Estimated by a model fitted to DFT

Compound; Functional; Remark; Work of separation [J m⁻²]
Ce(001) in contact with V-terminated aluminium diboride-structured VB₂(0001); ML-r2SCAN+rVV10; this method has passed no lab check, and failed one on pairs that react; 3.18
tetragonal Y₂Ge₂O₇(001)/tetragonal Ba₂HfS₄(001) stack; ML-r2SCAN+rVV10; -; 0.87
orthorhombic FeAl₆(001)/trigonal MgO₂H₂(0001) stack; ML-r2SCAN+rVV10; this method failed a lab check: work of separation; 0.56
Cmcm Nb2B3(111) on P-3m1 MgBr2(0001); ML-r2SCAN+rVV10; this method failed a lab check: work of separation; 0.39